## hexagonal GaN (P6₃mc, hexagonal), S_N
ML-r²SCAN with HSE06 band edges results
remark: further charges may be stable
(+/0) CTL above the VBM: 3.20 eV

## CdGeN2 (I-42d), Ga on Cd's site
ML-HSE06 results
remark: further charges may be stable
(+/0) CTL above the VBM: 2.02 eV

## orthorhombic PtSnSe (Pca2₁, orthorhombic), Hᵢ
ML-r²SCAN with HSE06 band edges results
remark: further charges may be stable
(+/0) CTL above the VBM: 0.62 eV

## monoclinic AgAuO₂ (P2₁/c, monoclinic), Hᵢ
ML-r²SCAN with HSE06 band edges results
remark: further charges may be stable
(+/0) CTL above the VBM: 1.74 eV

## CdZnTe2 (P-1), Te on Zn's site
ML-r²SCAN+rVV10 with HSE06 band edges results
remark: further charges may be stable
(+/0) CTL above the VBM: 0.39 eV

## BaSe2 (C2/c), Br on Se's site
ML-DD-RSH-CAM results
remark: further charges may be stable
(+/0) CTL above the VBM: 1.05 eV

## Zn3WN4 (Pmn21), Li on Zn's site
ML-HSE06 results
remark: further charges may be stable
(+/0) CTL above the VBM: 0.17 eV

## cubic Cu₃NbS₄ (P4̄3m, cubic), Mg_Cu
ML-HSE06 results
remark: further charges may be stable
(+/0) CTL above the VBM: 1.82 eV

## trigonal Al₂Si₂O₇ (P3̄1m, trigonal), vanadium at the Al position
ML-r²SCAN with HSE06 band edges results
remark: further charges may be stable
(+/0) CTL above the VBM: 2.47 eV

## Cu2ZnSiSe4 (Pmn21), Al on Zn's site
ML-r²SCAN with HSE06 band edges results
remark: further charges may be stable
(+/0) CTL above the VBM: 1.69 eV

## BiInSn2Te5 (Cmc21), Sn on In's site
ML-HSE06 results
remark: further charges may be stable
(+/0) CTL above the VBM: 0.53 eV

## monoclinic AgTlTeSe₃ (P2₁/m, monoclinic), Br_Se
ML-r²SCAN+rVV10 with HSE06 band edges results
remark: further charges may be stable
(+/0) CTL above the VBM: 0.51 eV

## YF3 (P63/m), interstitial H
ML-HSE06 results
remark: further charges may be stable
(+/0) CTL above the VBM: 6.85 eV

## monoclinic FeSbSe (P2₁/c, monoclinic), F_Se
ML-r²SCAN with HSE06 band edges results
remark: further charges may be stable
(+/0) CTL above the VBM: 0.43 eV

## orthorhombic Mo₂O₄(P₂O₇) (Pnma, orthorhombic), F_O
ML-HSE06 results
remark: further charges may be stable
(+/0) CTL above the VBM: 2.74 eV

## tetragonal AgIn₃As₂Te₂ (P4̄m2, tetragonal), As_In
ML-r²SCAN with HSE06 band edges results
remark: further charges may be stable
(+/0) CTL above the VBM: 0.28 eV

## orthorhombic Ba₂SrAs₄ (Fdd2, orthorhombic), Te_As
ML-HSE06 results
remark: further charges may be stable
(+/0) CTL above the VBM: 0.60 eV

## orthorhombic ordered Mg₀.₇₅Hg₀.₂₅O (Cmmm, orthorhombic), Al_Mg
ML-HSE06 results
remark: further charges may be stable
(+/0) CTL above the VBM: 2.13 eV

## MgSb2O6 (P42/mnm), Cr on Mg's site
ML-HSE06 results
remark: further charges may be stable
(+/0) CTL above the VBM: 3.11 eV

## tetragonal Cu₂WS₄ (I4̄2m, tetragonal), P_S
ML-r²SCAN+rVV10 with HSE06 band edges results
remark: further charges may be stable
(+/0) CTL above the VBM: 0.22 eV

## orthorhombic ordered Al₃CdSiAs₂.₅P₂.₅ (Pnma, orthorhombic), Va_Al
ML-HSE06 results
remark: further charges may be stable
(+/0) CTL above the VBM: 0.64 eV

## orthorhombic Y₂Se₃ (Fddd, orthorhombic), Tb_Y
ML-HSE06 results
remark: further charges may be stable; 4f levels left out
(+/0) CTL above the VBM: 0.01 eV

## Mg3HfZr2N6 (C2/m), La on Mg's site
ML-HSE06 results
remark: further charges may be stable
(+/0) CTL above the VBM: 2.00 eV

## monoclinic Bi₂P₄O₁₃ (C2/c, monoclinic), Hᵢ
ML-r²SCAN with HSE06 band edges results
remark: further charges may be stable
(+/0) CTL above the VBM: 4.07 eV

## orthorhombic Hg₂GeO₄ (Fddd, orthorhombic), Sb_Ge
ML-HSE06 results
remark: further charges may be stable
(+/0) CTL above the VBM: 2.29 eV

## triclinic Ba₄Sn₃O₁₀ (P1, triclinic), Snᵢ
ML-HSE06 results
remark: further charges may be stable
(+/0) CTL above the VBM: 3.25 eV

## In2AlAs3 (Imm2), Te on As's site
ML-HSE06 results
remark: further charges may be stable
(+/0) CTL above the VBM: 1.18 eV

## tetragonal Bi₂TiO₅ (P4mm, tetragonal), vanadium at the Ti position
ML-HSE06 results
remark: further charges may be stable
(+/0) CTL above the VBM: 1.62 eV

## trigonal Ca₂MgO₃ (P3̄m1, trigonal), Sc_Mg
ML-HSE06 results
remark: further charges may be stable
(+/0) CTL above the VBM: 5.28 eV

## monoclinic CuCdGaS₃ (Cm, monoclinic), In_Cd
ML-HSE06 results
remark: further charges may be stable
(+/0) CTL above the VBM: 1.38 eV

## orthorhombic Sc₂Se₂S (Pnma, orthorhombic), F_Se
ML-HSE06 results
remark: further charges may be stable
(+/0) CTL above the VBM: 1.30 eV

## orthorhombic MgSnAsP (I2₁2₁2₁, orthorhombic), vanadium at the Mg position
ML-HSE06 results
remark: further charges may be stable
(+/0) CTL above the VBM: 0.91 eV